Within ML-r2SCAN, IrNaK2F6 in Fm-3m is found to have a predicted energy band gap of 2.93 eV.
A Te vacancy in Ag6In6Te2Se9S in P-1 was studied in ML-HSE06 (remark: further charges may be stable), where its transition level ε(-/0) measured from the VBM equals 0.98 eV.
MoCu5O4 in P2_1/c was studied in ML-r2SCAN, where its B0 equals 116 GPa.
Within ML-r2SCAN, amorphous Ga53Si33Cu14 (remark: a learned potential made the glass) is found to have a mass density (ρ) of 5.25 g/cc.